{"formula": "amorphous SiAsTeSe (atomic ratio Si:As:Te:Se = 16:35:24:25)", "xc": "ML-r2SCAN+D3", "remark": "a learned potential made the glass", "ΔE_f [eV/atom]": -0.05}
{"formula": "amorphous Si–Sc–O–N (29.9 at.% Si, 8.4 at.% Sc, 40.1 at.% O and 21.6 at.% N)", "xc": "ML-r²SCAN", "remark": "a learned potential made the glass", "ΔE_f [eV/atom]": -2.34}
{"formula": "amorphous Si58La35Y7 oxide", "xc": "ML-r²SCAN", "remark": "a learned potential made the glass", "ΔE_f [eV/atom]": -3.29}
{"formula": "amorphous GaGeTe (atomic ratio Ga:Ge:Te = 6:24:70)", "xc": "ML-r2SCAN+D3", "remark": "a learned potential made the glass", "ΔE_f [eV/atom]": 0.02}
{"formula": "amorphous GaAsTeSeS (atomic ratio Ga:As:Te:Se:S = 12:31:31:10:16)", "xc": "ML-r2SCAN+D3", "remark": "a learned potential made the glass", "ΔE_f [eV/atom]": -0.11}
{"formula": "amorphous GaAlAsSe (atomic ratio Ga:Al:As:Se = 30:18:10:42)", "xc": "ML-r2SCAN+D3", "remark": "a learned potential made the glass", "ΔE_f [eV/atom]": -0.72}
{"formula": "amorphous Al–Si–Ti–O (17.4 at.% Al, 14.5 at.% Si, 4.3 at.% Ti and 63.8 at.% O)", "xc": "ML-r²SCAN", "remark": "a learned potential made the glass", "ΔE_f [eV/atom]": -3.03}
{"formula": "amorphous Ga–Ta–O (27.7 at.% Ga, 8.8 at.% Ta and 63.5 at.% O)", "xc": "ML-r²SCAN", "remark": "a learned potential made the glass", "ΔE_f [eV/atom]": -2.47}